These calculated values have been blurred a little, so none is exact.

Within the approximate r²SCAN+rVV10 with HSE06 band edges approximation, the conduction offset (film less substrate) for an orthorhombic YScO$_3$(110)/orthorhombic AlInN$_2$(010) [wurtzite (10-10)] junction takes the value 1.4 eV.
The predicted metastable transition level below conduction band (+1/0) for N on O's site next to Ta on Hf's site in monoclinic HfO2 (P21/c), using approximate DFT-HSE06, is about 4.13 eV.
If approximate PBE0 is used for F on O's site next to N on O's site in cubic Y2O3 (Ia-3), the resulting transition level above valence band (+3/+1) is about 2.0 eV.
As for B in place of Ge or Si at the interface of Si0.5Ge0.5 on Si(001) (1.69×10¹⁴ per cm²) (remark: the alloy is an ordered stand-in), the segregation energy (from the interior of Si) with approximate DFT-r2SCAN comes out at about -0.15 eV.
The predicted hole barrier for LaSn$_3$ on SiGe(001) (remark: this method failed its lab check), using approximate r²SCAN with HSE06 band edges, is about 0.9 eV.
